Surrogate-model predictions

Fm3̄m SrCl₂ (111)/C2/m In₂Ge₂O₇ (110) by ML-predicted r²SCAN+rVV10 → work of separation 0.5 J/m²